# Approximate values from a learned model for possibly hypothetical materials (not first-principles results)

## SbNb3(AsO4)6 (R3, no. 146)
ML-r2SCAN results
effective mass of a hole (m*h): 11 m_e

## GeH33C22N11O9 (Cc, no. 9)
ML-r²SCAN+rVV10 results
effective mass of a hole (m*h): 15 m_e